{"compound": "monolayer MoS2 on WSi2(110)", "method": "ML-r2SCAN+rVV10", "unrelaxed work of separation W_sep [J/m2]": 0.95}
{"compound": "amorphous Bi8P5Se67S20", "method": "ML-r2SCAN+rVV10", "remark": "a learned potential made the glass", "E_form [eV/atom]": 0.04}
{"compound": "MgIn2SiP4(110) surface", "space_group": "Pmn2_1", "method": "ML-RPBE", "ΔE_CH3* (RPBE) [eV]": 1.06}
{"compound": "amorphous TaGeTiOx (Ta:Ge:Ti = 80:11:9)", "method": "ML-r2SCAN+rVV10", "remark": "a learned potential made the glass", "E_form [eV/atom]": -2.92}
{"compound": "La28TeS3", "space_group": "P2/c", "method": "ML-PBEsol", "shear modulus μ [GPa]": 15.8}
{"compound": "AgNbO3/KNbO3 heterojunction, pseudomorphic on LaScO3(001)", "method": "an ML model of a dielectric-dependent hybrid with spin–orbit coupling", "remark": "this method failed a lab check", "conduction band offset of KNbO3 with respect to AgNbO3 [eV]": 0.02}
{"compound": "Ta3V9Si2Ge6(221) surface", "space_group": "P4/mbm", "method": "ML-r²SCAN", "electron work function [eV]": 4.36}
{"compound": "BaMg2As2(10-12) surface", "space_group": "P-3m1", "system": "from the bulk band edges", "method": "ML-r²SCAN", "E_vac − E_VBM [eV]": 3.94}